| crystal | symmetry | case | functional | remark | result |
|---|---|---|---|---|---|
| β-Al0.25In0.25Ga1.5O3/β-(AlxIn1−x)2O3 (x = 0.75) heterojunction, coherently strained to (001)-oriented β-Al0.5Ga1.5O3 | - | - | an ML model of a dielectric-dependent hybrid with spin–orbit coupling | this method failed a lab check | CBO (β-Al1.5In0.5O3 − β-Al0.25In0.25Ga1.5O3) 0.8 eV |
| SnF4 (tin(IV) fluoride) | #217 | - | ML-r2SCAN+rVV10 | - | hole effective mass 8 m₀ |
| MoF5 | Pbcm | at 300 K | ML-r²SCAN | - | isotopically pure lattice thermal conductivity 0.9 W/m-K |
| Zn3Ca3Sr14Ba6 | #6 | - | ML-r²SCAN | - | K_0 12 GPa |
| Zr5Co3Sc2(105) surface | #123 | - | ML-r²SCAN | - | work function φ 3.8 eV |
| Li2Ge2S5 | #15 | - | ML-r2SCAN+rVV10 | without LO-TO splitting | highest Γ-point phonon frequency 463 cm-1 |
| sinoite (disilicon dinitride oxide) | - | C at the N position (CN) | ML-r2SCAN with HSE06 band edges | further charges may be stable | charge-state transition level (0/+) referenced to the VBM 0.2 eV |
| ZnTiO3 | P63/mmc | (10-10) surface, from the bulk band edges | ML-HSE | - | IP 7.1 eV |
| Al7MnGe10I7O15 | #139 | - | ML-r²SCAN | - | electron band mass 0.7 m₀ |
| In0.375Ga0.625As0.875Sb0.125/InAs1−xPx (x = 0.5) heterojunction, coherently strained to (001)-oriented InAs0.75Sb0.25 | - | - | ML-HSE06 with spin–orbit coupling | this method failed a lab check | VBO (In0.375Ga0.625As0.875Sb0.125 − InAs0.5P0.5) 0.4 eV |
| In2MgGeN4 | #121 | N vacancy (VN) | ML-DD-RSH-CAM | further charges may be stable | charge-state transition level (0/+) referenced to the VBM 2.2 eV |
| VPbO3I | #62 | - | ML-G0W0 with spin-orbit coupling | - | estimated band gap E_g 2.6 eV |
| Mn2V9(001) surface | #12 | - | an ML model of the study of adsorption in HSE06+D4 (starting from r2SCAN+rVV10's structures) | - | HSE06-D4 E_ad of O -2.8 eV |
| Mg2CdSrO4 | #121 | - | ML-HSE | - | estimated band gap E_g 3.3 eV |
| InSbSe3 | Cmc21 | (010) surface, from the bulk band edges | ML-r²SCAN | - | IP 5.4 eV |
| TcPd3–a-HfO2 interface | - | - | ML-r²SCAN | a learned potential made the glass | unrelaxed work of separation 1.4 J m⁻² |